Q: What does ML-r2SCAN give for the neutral Ag vacancy in triclinic Ag6 Ga1 Mg1 in P-1 (under silver-rich conditions)?
A: The defect formation energy is 0.6 eV.

Task: estimate the ML-r2SCAN+rVV10 result for amorphous Ga11Ge34Si11Te44 (remark: a learned potential made the glass).
Answer: density 5.1 g/cm³

Q: What does ML-r2SCAN give for orthorhombic Bi1 Fe6 La1 O29 Te1 Y12 in Imma?
A: The hole mass is 3 m_e.

Task: estimate the ML-r2SCAN result for tetragonal Ag9 Al9 Ba1 Sr2 Zn4 in P4/mmm.
Answer: resistivity at 300 K 17 μΩ cm

Q: What does ML-r2SCAN+rVV10 give for orthorhombic Cd1 Mn1 O6 Sn2 (0 2 1) in Cmmm?
A: The surface energy is 1.2 J/m².

Q: What does ML-r2SCAN give for one gallium and one cadmium atom with their lattice sites swapped in rhombohedral As4 Cd1 Ga4 S1 in R3m (charge: 0)?
A: The energy to exchange two nearby atoms is 0.4 eV.

Task: estimate the ML-r2SCAN result for rhombohedral In1 La3 S2 (0001) in R3m.
Answer: work function 3.4 eV

Task: estimate the ML-r2SCAN result for the neutral O vacancy in cubic Mg1 O6 Sr2 Te1 in Fm-3m (under oxygen-rich conditions).
Answer: defect formation energy 3.7 eV

Q: What does ML-HSE06 with spin–orbit coupling give for InAlP (12.5% In)/AlGaP (12.5% Al), (001) orientation, at the in-plane lattice constant of In0.125Al0.875Sb (remark: this method failed a lab check)?
A: The electron barrier from the first layer into the second is -0.2 eV.

Q: What does ML-HSE06 with spin–orbit coupling give for GaAsSb (68.75% Sb)/InAlAs (56.25% In), (110) orientation, at the in-plane lattice constant of ZnS0.375Te0.625 (remark: this method failed a lab check)?
A: The hole barrier from the first layer into the second is 0.8 eV.

Q: What does ML-HSE06 give for tetragonal Cu2 F2 Se1 Sr2 Te1 in P4mm?
A: The electronic permittivity is 5.3.

Task: estimate the ML-r2SCAN+rVV10 result for monolayer antimonene on Ir(100).
Answer: unrelaxed work of separation 2.5 J/m²

Q: What does an ML model of a dielectric-dependent hybrid with spin–orbit coupling give for KNb0.25Sb0.75O3/PbHf0.5Ti0.5O3 on KTaO3(001) (remark: this method failed a lab check)?
A: The hole barrier from the first layer into the second is -1.5 eV.

Task: estimate the ML-HSE06 on a learned potential's paths result for O interstitial migration in orthorhombic Mg5 O7 Zn2 in Pmmn (ion charge: 1, path: the easiest).
Answer: migration barrier 0.8 eV

Task: estimate the ML-HSE06 result for trigonal Co6 Mo4 O28 Te3 in P321.
Answer: electronic permittivity 3.9

Task: estimate the ML-r2SCAN+rVV10 with HSE06 band edges result for monolayer WS2 on PdBi2 (remark: this method failed a lab check).
Answer: electron barrier 0.3 eV

Task: estimate the ML-r2SCAN+U result for orthorhombic Co2 F15 Li3 Zn4 in Pna21.
Answer: predicted band gap 3.8 eV

Q: What does ML-r2SCAN+rVV10 with HSE06 band edges give for Hg2GeSe4(001) [I-4] covered by niobium-germanium(100) [Pm-3n], fit 2 (remark: this method failed a lab check)?
A: The electron barrier is 0.3 eV.

Task: estimate the ML-r2SCAN+rVV10 result for monoclinic Ag2 S2 Sn1 Te2 Zn1 in C2.
Answer: energy of formation -0.3 eV per atom

Task: estimate the ML-r2SCAN+rVV10 result for sodium chloride (100) [Fm-3m] with a RbYS2(11-20) [R-3m] overlayer (remark: this method failed a lab check).
Answer: work of separation 0.4 J/m²

Q: What does ML-r2SCAN+rVV10 with HSE06 band edges give for I-4 ZnAl2Te4(100) on P4/nmm LaCuOS(101), fit 2?
A: The valence offset (film less substrate) is -1.1 eV.

Task: estimate the ML-r2SCAN result for monoclinic B1 Bi3 Ge5 O18 Po1 in C2/c.
Answer: mean electron mass 1.7 electron masses

Q: What does ML-r2SCAN give for an amorphous SiO2/HfO2 stack with an oxide layer whose cations are 50% lead and 50% yttrium (remark: a learned potential made the glass; this method failed a lab check; the HfO2 is largely crystalline)?
A: The threshold shift is -0.69 V.

Q: What does ML-HSE06 give for monoclinic Cd2 Cs2 Pb1 Te4 in C2/m?
A: The predicted band gap is 1.9 eV.